Surrogate-model predictions

{"compound": "diamond (carbon)", "system": "substitutional nitrogen impurity adjacent to beryllium in an interstitial position (N_C–Be_i)", "method": "ML-DFT-HSE06", "remark": "shallow levels aren't counted", "transition level above valence band (+2/+1) [eV]": 0.36}
{"compound": "rhombohedral LaAlO3", "space_group": "R-3c", "system": "C on O's site next to Si on La's site", "method": "ML-estimated DFT-HSE06", "remark": "shallow levels aren't counted", "transition level above valence band (+1/0) [eV]": 2.99}
{"compound": "β-carborundum", "system": "platinum on the carbon site adjacent to oxygen in an interstitial position (Pt_C–O_i)", "method": "ML-DFT-HSE06", "remark": "shallow levels aren't counted", "transition level below conduction band (0/-1) [eV]": 0.38}
{"compound": "zinc-blende gallium monoarsenide", "system": "gallium-on-arsenic antisite defect adjacent to germanium on the gallium site (Ga_As–Ge_Ga)", "method": "estimated DFT-HSE06", "binding energy (positive if they attract) (Ga_As(-2) + Ge_Ga(+1) → Ga_As–Ge_Ga(-1)) [eV]": 1.16}
{"compound": "α-aluminum(III) oxide", "space_group": "R-3c, rhombohedral", "system": "iron on the aluminum site adjacent to beryllium in an interstitial position (Fe_Al–Be_i)", "method": "ML-predicted DFT-HSE06", "remark": "shallow levels aren't counted", "transition level above valence band (+2/+1) [eV]": 2.69}
{"compound": "zinc-blende Si0.5Ge0.5", "system": "zinc on the silicon site adjacent to cobalt in an interstitial position (Zn_Si–Co_i), atomically ordered alloy", "method": "ML-DFT-HSE06", "remark": "shallow levels aren't counted", "transition level above valence band (0/-1) [eV]": 0.15}
{"compound": "monoclinic ZrO2", "space_group": "P21/c", "system": "Ca on Zr's site next to interstitial Na", "method": "ML-estimated DFT-HSE06", "binding energy (positive if they attract) (between neutral defects) [eV]": 3.94}
{"compound": "rutile titanium(IV) oxide", "space_group": "P42/mnm, tetragonal", "system": "carbon on the oxygen site adjacent to cobalt in an interstitial position (C_O–Co_i)", "method": "ML-DFT-HSE06", "remark": "shallow levels aren't counted", "transition level above valence band (-1/-2) [eV]": 3.26}
{"compound": "zinc-blende gallium(III) antimonide", "space_group": "F-43m, cubic", "system": "arsenic on the gallium site adjacent to manganese on the gallium site (As_Ga–Mn_Ga)", "method": "ML-estimated DFT-HSE06", "binding energy (positive if they attract) (As_Ga(+1) + Mn_Ga(-1) → As_Ga–Mn_Ga(0)) [eV]": 0.36}
{"compound": "indium gallium zinc oxide", "space_group": "P2/m, monoclinic", "system": "hafnium on the gallium site adjacent to the indium vacancy (Hf_Ga–V_In), atomically ordered alloy", "method": "ML-predicted DFT-HSE06", "binding energy (positive if they attract) (Hf_Ga(+1) + v_In(-3) → Hf_Ga–v_In(-2)) [eV]": 1.14}
{"compound": "periclase (magnesium monoxide)", "system": "antimony on the magnesium site adjacent to iron in an interstitial position (Sb_Mg–Fe_i)", "method": "surrogate DFT-HSE06", "binding energy (positive if they attract) (Sb_Mg(+2) + Fe_i(+1) → Sb_Mg–Fe_i(+3)) [eV]": -0.58}
{"compound": "beta-gallium sesquioxide", "system": "sodium on the gallium site adjacent to the oxygen vacancy (Na_Ga–V_O)", "method": "surrogate DFT-HSE06", "binding energy (positive if they attract) (Na_Ga(-2) + v_O(0) → Na_Ga–v_O(-2)) [eV]": 0.73}
{"compound": "monoclinic hafnium(IV) oxide", "space_group": "P21/c, monoclinic", "system": "nitrogen on the oxygen site adjacent to potassium in an interstitial position (N_O–K_i)", "method": "surrogate DFT-HSE06", "binding energy (positive if they attract) (N_O(+2) + K_i(+1) → N_O–K_i(+3)) [eV]": -0.29}
{"compound": "ordered Hf0.5Zr0.5O2", "space_group": "Pc, monoclinic", "system": "lanthanum on the hafnium site adjacent to a native zirconium interstitial (La_Hf–Zr_i), atomically ordered alloy", "method": "surrogate DFT-HSE06", "remark": "shallow levels aren't counted", "transition level below conduction band (0/-1) [eV]": 1.03}
{"compound": "bixbyite scandium sesquioxide", "system": "migration of the tantalum interstitial, singly positive", "method": "ML-predicted DFT-r2SCAN", "migration barrier [eV]": 1.99}
{"compound": "wurtzite GaN", "space_group": "P63mc", "system": "Sn on Ga's site next to interstitial F", "method": "estimated DFT-HSE06", "remark": "shallow levels aren't counted", "transition level above valence band (+2/0) [eV]": 0.12}